- amorphous Ge27Sb36Te37: ML-r²SCAN with HSE06's shift (remark: a learned potential made the glass; this method failed a lab check) predicted Tauc gap energy ET 0.3 eV
- zirconium (Zr) in Im-3m, dilute-limit Sb incorporation: ML-r2SCAN meta-GGA solution energy E_sol (elemental solute reference) -1.7 eV
- YPtCu6 intermetallic in P4/mmm: ML-r2SCAN meta-GGA K0 137 GPa
- (0001) Rb4Ac5LaTe2S9 surface in R-3m: ML-r²SCAN+rVV10 ionization potential (IP) 2.2 eV
- C23H12OS2 in C2: ML-r2SCAN meta-GGA electronic dielectric permittivity εel (r2SCAN meta-GGA) 3.8
- calcium iridium oxide Ca2Ir3O8 in R-3m, (0001) surface plane: ML-r2SCAN meta-GGA vacuum work function 2.6 eV
- Ca gate electrode on a-Al2O3: ML-r2SCAN meta-GGA (remark: a learned potential made the glass) work of adhesion Wad for rigid separation 2.8 J m⁻²
- NaCdSbS3 in C2/c: ML-r2SCAN meta-GGA formation energy per atom -0.8 eV/atom
- Sc6Co2Ni intermetallic in Immm, (011) surface plane: ML-r2SCAN meta-GGA Ead of H using r²SCAN -1.1 eV
- interface between Tl(0001) and rhombohedral oxyfluoride-structured YOF(0001): ML-r²SCAN+rVV10 (remark: this method failed a lab check) interfacial cleavage energy 0.3 J m⁻²
- Cmc21 BaMgF4(010) on Fd-3m CoCr2O4(110): ML-r²SCAN+rVV10 with HSE06 band edges VBO (BaMgF4 relative to CoCr2O4) -4.3 eV
- rhombohedral NaErS2(10-14) on a chalcopyrite-type CuPN2(101) substrate: ML-r²SCAN+rVV10 with HSE06 band edges (remark: 4f levels left out) VBO (NaErS2 relative to CuPN2) 0.0 eV
- indium aluminum nitride InAl2N3 in Cmc2_1, (100) surface plane: an ML model of the study of adsorption in HSE06 (starting from r²SCAN's structures) H adsorption energy (HSE06) -1.0 eV
- CdSe/Al0.0625In0.9375As interface, pseudomorphic on Zn0.125Cd0.875Se(001): ML-HSE06+SOC (remark: this method failed a lab check) VBO (CdSe relative to In0.9375Al0.0625As) -0.8 eV
- zinc telluride (ZnTe) in P4_2/mnm, (100) surface plane: ML-r²SCAN+rVV10 ionization potential (IP) 5.6 eV
- Sr2CaPd8Pt intermetallic in R-3m: ML-r2SCAN meta-GGA elastic shear modulus 40 GPa
- cesium strontium bismuth antimonide Cs2Sr2BiSb in Pbcm: ML-r²SCAN+rVV10 mh* 1.9 m0
- amorphous As48Ge19Te33: ML-r²SCAN with HSE06's shift (remark: a learned potential made the glass; this method failed a lab check) predicted Tauc gap energy ET 0.7 eV
- TaS2/SnSe monolayer contact: ML-r²SCAN+rVV10 work of adhesion W_adh for rigid separation 0.5 J m⁻²
- W(110) on AlF3(01−12) (rhombohedral trifluoride structure): ML-r²SCAN+rVV10 with HSE06 band edges n-type Schottky barrier 2.7 eV
- barium palladium selenide Ba4PdSe3 in P-6m2: ML-r²SCAN+rVV10 average electron effective mass 0.7 m0
- BeGeN2 in P41212, (101) surface: ML-r2SCAN meta-GGA specific surface energy 2.0 J m⁻²
- (0001) Ti5GeN4 surface in P6_3/mmc: ML-r2SCAN meta-GGA specific surface energy 2.3 J m⁻²
- C12H10CoKN10 in C2/c: ML-HSE06 hybrid DFT ε_inf 2.5